ML estimates for materials that may not exist

Br$_9$CaCs$_3$Sn$_2$ in Pnma by ML-HSE06 → estimated band gap 2.98 eV
Te-Ge-Se-Ag glass (27 at.% Ge, 13 at.% Se and 3 at.% Ag, balance Te) by ML-r2SCAN with HSE06's shift (remark: a learned potential made the glass; this method failed a lab check) → estimated Tauc gap 0.54 eV
La$_2$Os in Pnma, (101) face by ML-r2SCAN → specific surface energy 0.75 J m-2
AuCuS$_2$Se$_2$ in P2$_1$/m by ML-r2SCAN → effective mass of holes 0.68 m_e
FeMg$_6$Pd in C2/m by ML-r2SCAN → Drude plasma energy ħΩ_p 3.91 eV
AsSi$_2$Th$_2$ in C2/c by ML-r2SCAN, quasi-harmonic to first order → average linear CTE at 300 K (r2SCAN) 8.6 ppm/K
Ti3Cu3S in Fd-3m by ML-r2SCAN → Drude plasma energy ħΩ_p 1.90 eV
Mo-Ni-Zn-Ti glass (31 at.% Ni, 9 at.% Zn and 9 at.% Ti, balance Mo) by ML-r2SCAN (remark: a learned potential made the glass; the modulus is about 15% above a fully relaxed glass's) → elastic modulus (E) 148 GPa
CdS(0001)B [P6$_3$mc]/ZnO(11$\bar{2}$0) [P6$_3$mc] heterostructure by ML-r2SCAN+rVV10 with HSE06 band edges → hole barrier from CdS into ZnO 0.40 eV
Ag$_3$La$_2$ScTe$_6$ in C2/m by ML-r2SCAN+rVV10 → incompressibility 48.1 GPa
Pna21 BeSiN2(010) on R-3 Ba2BiSbO6(10-14), fit 2 by ML-r2SCAN+rVV10 with HSE06 band edges → hole barrier from BeSiN$_2$ into Ba$_2$BiSbO$_6$ -0.79 eV
AlCa$_3$Mg in Cmcm, (021) face by ML-r2SCAN → vacuum work function 2.86 eV